1. TiSnH$_{4}$Se$_{2}$ (C2): ML-HSE06 hybrid DFT estimated direct band gap 1.59 eV
2. NaClO$_{4}$ (sodium perchlorate) (Pnma): ML-HSE06 hybrid DFT estimated direct band gap 8.06 eV
3. Pu2Ni2Te3O15 (R-3): ML-r2SCAN+U estimated direct band gap 1.70 eV
4. MgMo$_{2}$O$_{5}$ (P3m1): ML-r2SCAN+U estimated direct band gap 1.73 eV
5. Gd$_{2}$FeCo$_{2}$O$_{9}$ (Cm): ML-r2SCAN meta-GGA estimated direct band gap 0.61 eV
6. ZnV$_{2}$O$_{2}$F$_{8}$ (P$\bar{1}$): ML-HSE06 hybrid DFT estimated direct band gap 5.26 eV
7. Ra$_{3}$SrTe$_{8}$O$_{28}$ (P1): ML-HSE06 hybrid DFT estimated direct band gap 3.34 eV
8. CaMgCrO$_{5}$ (C222$_{1}$): ML-r2SCAN meta-GGA estimated direct band gap 1.70 eV
9. C2H6InF4N5 (Fdd2): ML-HSE06 hybrid DFT estimated direct band gap 5.59 eV
10. Cs$_{2}$NaGdH$_{4}$F$_{2}$ (I4/mmm): ML-HSE06 hybrid DFT estimated direct band gap 3.66 eV
11. CsZnPuSe$_{3}$ (Cmcm): ML-r2SCAN+rVV10 estimated direct band gap 0.73 eV
12. BeZnInAgTe$_{4}$ (I$\bar{4}$2m): ML-HSE06 hybrid DFT estimated direct band gap 1.70 eV
13. VB12RuO19F7 (Cm): ML-r2SCAN+rVV10 estimated direct band gap 1.47 eV
14. Sb2OSeTe (C2/m): ML-HSE06 hybrid DFT estimated direct band gap 1.02 eV
15. RbHSO$_{4}$ (rubidium hydrogen sulphate) (P2$_{1}$/c): ML-r2SCAN meta-GGA estimated direct band gap 6.32 eV
16. Li$_{4}$LuSbO$_{6}$ (C2): ML-HSE06 hybrid DFT estimated direct band gap 5.38 eV